Estimated by a model fitted to DFT

## Cr(110)/ZnWO$_4$(010)
ML-predicted r2SCAN+rVV10 results
remark: this method failed a lab check: a work of adhesion's change between two substrates
interfacial work of separation: 1.87 J/m^2

## Pt$_2$Si(100)/RuAl(110)
ML-predicted r2SCAN+rVV10 results
interfacial work of separation: 3.64 J/m^2